Estimated by a model fitted to DFT

Ni(111) on an antifluorite-type Li2O(110) substrate by ML-estimated r2SCAN+rVV10 (remark: this method failed a lab check: a work of adhesion's change between two substrates) -> work of separation 1.37 J/m²
tetragonal CdGeAs2(101)/cubic PbF2(110) junction by ML-estimated r2SCAN+rVV10 -> work of separation 0.43 J/m²
Rh(001) on a C(110) (diamond type) substrate by ML-estimated r2SCAN+rVV10 (remark: this method failed its lab check) -> work of separation 5.17 J/m²
Sr(111) on a Si-ended 312 MAX-type Ti3SiC2(0001) substrate by ML-estimated r2SCAN+rVV10 (remark: this method has passed no lab check, and failed one on pairs that react) -> work of separation 2.26 J/m²
tetragonal MoO2(001)/cubic Ir2P(100) junction by ML-estimated r2SCAN+rVV10 -> work of separation 2.51 J/m²
trigonal CaMg2Sb2(0001)/cubic Ge(110) junction by ML-estimated r2SCAN+rVV10 -> work of separation 0.94 J/m²
P42/mnm ZnF2(101) on Cmc21 Mg2PN3(100) by ML-estimated r2SCAN+rVV10 -> work of separation 2.09 J/m²
Sn(100) on a Zr-ended orthorhombic perovskite-type SrZrO3(010) substrate by ML-estimated r2SCAN+rVV10 (remark: this method failed a lab check: a work of adhesion's change between two substrates) -> work of separation 0.69 J/m²
Be(0001) on TiC(001) (rock salt structure) by ML-estimated r2SCAN+rVV10 (remark: this method has passed no lab check, and failed one on pairs that react) -> work of separation 2.52 J/m²
tetragonal Gd2BiO2(101)/cubic PbF2(111) junction by ML-estimated r2SCAN+rVV10 (remark: this method failed a lab check: work of separation) -> work of separation 1.28 J/m²
cubic Co2FeAl(110)/tetragonal Y2BiO2(103) junction by ML-estimated r2SCAN+rVV10 -> work of separation 1.84 J/m²
hexagonal CoSn(20-21)/tetragonal FePt(101) junction by ML-estimated r2SCAN+rVV10 -> work of separation 3.12 J/m²
cubic TbZn(110)/cubic RbBr(100) junction by ML-estimated r2SCAN+rVV10 (remark: this method failed a lab check: work of separation) -> work of separation 0.52 J/m²
Fm-3m Li2S(110) on Pnma SrSnO3(001) by ML-estimated r2SCAN+rVV10 -> work of separation 1.37 J/m²
cubic SrTiO3(100)/tetragonal Ba4Sb2O(001) junction by ML-estimated r2SCAN+rVV10 -> work of separation 0.96 J/m²
Cd(0001) on a CrB-type VB(111) substrate by ML-estimated r2SCAN+rVV10 (remark: this method has passed no lab check, and failed one on pairs that react) -> work of separation 1.92 J/m²
P63/mmc Ti3SiC2(0001) on P21/c Sr2B2O5(100) by ML-estimated r2SCAN+rVV10 (remark: this method failed a lab check: work of separation) -> work of separation 1.16 J/m²
trigonal Pd3P2S8(0001)/hexagonal InGaO3(0001) junction by ML-estimated r2SCAN+rVV10 -> work of separation 0.5 J/m²
Pbcn Rh2S3(010) on Fd-3m MgRh2O4(110) by ML-estimated r2SCAN+rVV10 -> work of separation 2.18 J/m²
Pnma LaLuO3(100) on P4/nmm BaZrN2(001) by ML-estimated r2SCAN+rVV10 -> work of separation 0.78 J/m²
orthorhombic Co2Si(101)/cubic CdS(111)A junction by ML-estimated r2SCAN+rVV10 (remark: this method failed a lab check: work of separation) -> work of separation 1.56 J/m²
tetragonal CoPt(001)/rhombohedral KLaTe2(01-12) junction by ML-estimated r2SCAN+rVV10 (remark: this method failed a lab check: work of separation) -> work of separation 1.58 J/m²
orthorhombic Ni2Ge(101)/cubic Cu(111) junction by ML-estimated r2SCAN+rVV10 -> work of separation 3.06 J/m²
hexagonal MoN(10-10)/cubic NiO(100) junction by ML-estimated r2SCAN+rVV10 (remark: this method failed a lab check: work of separation) -> work of separation 2.07 J/m²
hexagonal Ni3N(0001)/hexagonal NiSb(0001) junction by ML-estimated r2SCAN+rVV10 -> work of separation 3.61 J/m²
P63/mmc Mg(10-10) on Im-3m Li(100) by ML-estimated r2SCAN+rVV10 -> work of separation 1.11 J/m²
Pnma Ir3Si4(100) on P-3m1 MgBe2N2(10-11) by ML-estimated r2SCAN+rVV10 (remark: this method failed a lab check: work of separation) -> work of separation 1.08 J/m²
Pt(001) on a rutile-type SnO2(110) substrate by ML-estimated r2SCAN+rVV10 (remark: this method failed a lab check: a work of adhesion's change between two substrates) -> work of separation 1.73 J/m²
cubic PtAl(111)/cubic SrF2(111) junction by ML-estimated r2SCAN+rVV10 (remark: this method failed a lab check: work of separation) -> work of separation 0.8 J/m²
Al(001) on ScB2(10−11) (aluminium diboride structure) by ML-estimated r2SCAN+rVV10 (remark: this method has passed no lab check, and failed one on pairs that react) -> work of separation 2.52 J/m²
rhombohedral Y2C(0001)/cubic ThN(100) junction by ML-estimated r2SCAN+rVV10 -> work of separation 1.38 J/m²
tetragonal CuInSe2(101)/monoclinic AlWO4(20-1) junction by ML-estimated r2SCAN+rVV10 -> work of separation 0.7 J/m²